Task: estimate the ML-HSE06 + SOC result for In0.4375Ga0.5625As/AlAs0.625Sb0.375 on GaSb(001) (remark: this method failed a lab check).
Answer: barrier height for electrons going from the first layer to the second layer 0.88 eV

Task: estimate the ML-HSE06 + SOC result for the junction between GaP1−xSbx (x = 0.5) and AlAs, pseudomorphic on In0.34Al0.66As(110) (remark: this method failed a lab check).
Answer: barrier height for electrons going from the first layer to the second layer -0.07 eV

Q: What does ML-HSE06 + SOC give for the junction between In0.125Al0.1875Ga0.6875Sb and In0.0625Al0.25Ga0.6875Sb, pseudomorphic on ZnS0.25Te0.75(110) (remark: this method failed a lab check)?
A: The barrier height for electrons going from the first layer to the second layer is 0.05 eV.

Task: estimate the ML-HSE06 + SOC result for the junction between AlSb and InP, pseudomorphic on InP(110) (remark: this method failed a lab check).
Answer: barrier height for electrons going from the first layer to the second layer -0.44 eV

Task: estimate the ML-HSE06 + SOC result for the junction between AlAs and ZnS1−xSex (x = 0.8125), pseudomorphic on GaAs(110) (remark: this method failed a lab check).
Answer: barrier height for electrons going from the first layer to the second layer -0.20 eV

Task: estimate the ML-HSE06 + SOC result for the junction between GaAs1−xPx (x = 0.125) and In0.25Al0.5625Ga0.1875As, pseudomorphic on In0.75Al0.25As(001) (remark: this method failed a lab check).
Answer: barrier height for electrons going from the first layer to the second layer 0.41 eV

Task: estimate the ML-HSE06 + SOC result for In0.75Ga0.25As0.1875P0.8125/GaSb on InP(110) (remark: this method failed a lab check).
Answer: barrier height for electrons going from the first layer to the second layer 0.50 eV

Q: What does ML-HSE06 + SOC give for the junction between Al0.875Ga0.125P0.6875Sb0.3125 and GaAs1−xPx (x = 0.5625), pseudomorphic on InP(110) (remark: this method failed a lab check)?
A: The barrier height for electrons going from the first layer to the second layer is -0.32 eV.

Q: What does ML-HSE06 + SOC give for the junction between In0.9375Al0.0625As0.875Sb0.125 and In0.4375Ga0.5625As0.3125Sb0.6875, pseudomorphic on GaSb(001) (remark: this method failed a lab check)?
A: The barrier height for electrons going from the first layer to the second layer is 0.40 eV.

Q: What does ML-HSE06 + SOC give for the junction between InxAl1−xP (x = 0.875) and AlAs1−xSbx (x = 0.75), pseudomorphic on GaSb(001) (remark: this method failed a lab check)?
A: The barrier height for electrons going from the first layer to the second layer is 0.67 eV.

Task: estimate the ML-HSE06 + SOC result for Zn0.3125Cd0.6875Se/In0.625Al0.375As0.4375P0.5625 on InP(001) (remark: this method failed a lab check).
Answer: barrier height for electrons going from the first layer to the second layer 0.51 eV

Task: estimate the ML-HSE06 + SOC result for the junction between MgS1−xSex (x = 0.4375) and InxGa1−xAs (x = 0.375), pseudomorphic on Hg0.1875Zn0.8125S(001) (remark: this method failed a lab check).
Answer: barrier height for electrons going from the first layer to the second layer -0.61 eV

Task: estimate the ML-HSE06 + SOC result for the junction between InxAl1−xP (x = 0.6875) and In0.4375Ga0.5625As0.9375P0.0625, pseudomorphic on In0.75Al0.25As(001) (remark: this method failed a lab check).
Answer: barrier height for electrons going from the first layer to the second layer -0.70 eV

Task: estimate the ML-HSE06 + SOC result for the junction between In0.5Al0.5As0.875P0.125 and InxGa1−xSb (x = 0.1875), pseudomorphic on GaAs(001) (remark: this method failed a lab check).
Answer: barrier height for electrons going from the first layer to the second layer -0.09 eV

Q: What does ML-HSE06 + SOC give for the junction between Si1−xGex (x = 0.78125) and Si1−xGex (x = 0.53125), pseudomorphic on Si0.0625Ge0.9375(001) (remark: this method failed a lab check)?
A: The barrier height for electrons going from the first layer to the second layer is -0.28 eV.

Q: What does ML-HSE06 + SOC give for the junction between InxGa1−xAs (x = 0.875) and In0.4375Al0.5Ga0.0625As, pseudomorphic on AlAs(001) (remark: this method failed a lab check)?
A: The barrier height for electrons going from the first layer to the second layer is 0.72 eV.